Estimated by a model fitted to DFT

| compound | case | functional | remark | result |
|---|---|---|---|---|
| m-HfO2 | empty Hf lattice site in the first coordination shell of a single P atom replacing O | ML-estimated HSE06 | shallow levels aren't counted | transition level above valence band (+5/+3) 1.25 eV |
| 4H-SiC | complex of a F_i interstitial and a Fe_i interstitial | ML-HSE06 | shallow levels aren't counted | transition level above valence band (+1/0) 1.03 eV |